Estimates, from a fitted model

Columns: ML-estimated polycrystalline Young's modulus [GPa]; ML-estimated thermal conductivity k [W/(cm K)]; ML-estimated volume modulus [GPa]; ML-estimated formation enthalpy [eV/atom]; ML-estimated maximum zone-centre phonon frequency [cm⁻¹]
K1.88Rb0.12Ge2O5: 58 0.0219 45.5 -2.06 926
Mn2Te3C4O: 27.9 0.0280 18.8 0.00 1791
Lu3.9Sc0.1Hf3O12: 240 0.0229 175 -3.87 789
NbLaSr2O6: 150 0.0170 125 -3.34 745
CaSi0.32Ge0.68: 88 0.091 53 -0.61 321
Ag2RbP (Pmmn): 35.0 0.0091 28.9 -0.23 358
Ca0.92Sn1.77Sb10.23Pd4: 82 0.064 74 -0.40 197
H8C12O: 12.9 0.0414 10.9 0.01 3282